Machine-learning estimates, not calculations

surrogate r2SCAN predicts that F migration by the interstitial mechanism in CdTe in F-43m (zinc-blende, charge -1) has a migration barrier of 0.93 eV. surrogate r2SCAN predicts that diffusion of the Br_O-v_O complex in rutile titanium dioxide (+3 charge state) has a migration barrier of 1.8 eV. surrogate HSE06 gives Cr migration by the interstitial mechanism in MgO in Fm-3m (rock-salt, charge 0) a migration barrier of 0.61 eV. ML-estimated r2SCAN predicts that Mg migration by the vacancy mechanism in ZrN in Fm-3m (rock-salt, on Zr's site, paired with a vacancy of Zr) has a migration barrier of 3.66 eV. surrogate HSE06 gives Wᵢ diffusion in β-gallium oxide (+4 charge state) a migration barrier of 1.45 eV. surrogate HSE06 predicts that Zr migration by the vacancy mechanism in GaSb in F-43m (zinc-blende, on Ga's site, paired with a vacancy of Ga, charge -1) has a migration barrier of 1.87 eV. ML-r2SCAN gives Nᵢ diffusion in zinc-blende ZnS (neutral) a migration barrier of 1.5 eV. surrogate r2SCAN gives Ni migration by the interstitial mechanism in LiTaO3 in R3c (rhombohedral, charge +1) a migration barrier of 1.17 eV. ML-estimated r2SCAN predicts that Br migration by the vacancy mechanism in HfO2 in Pca21 (polar orthorhombic, on O's site, paired with a vacancy of O, charge +1) has a migration barrier of 2.94 eV. ML-estimated HSE06 gives Moᵢ diffusion in zircon-type hafnium silicate (neutral) a migration barrier of 0.95 eV. ML-r2SCAN gives Cᵢ diffusion in θ-alumina (+4 charge state) a migration barrier of 1.72 eV. surrogate r2SCAN predicts that Mnᵢ diffusion in ordered zinc-blende Si₀.₅Ge₀.₅ (-1 charge state) has a migration barrier of 0.78 eV.